Neural-network predictions for materials that may not exist (not calculations):

Ti2Pd3/InAlAs2(001) Schottky contact by ML-r²SCAN → interface energy 0.41 J m⁻²
NbSn2 on Cd2SeTe(110) by ML-r²SCAN → interface energy 0.77 J m⁻²
V on Ge(001) by ML-r²SCAN → interface energy 0.36 J m⁻²
Ir on AlSb(110) by ML-r²SCAN → interface energy 0.03 J m⁻²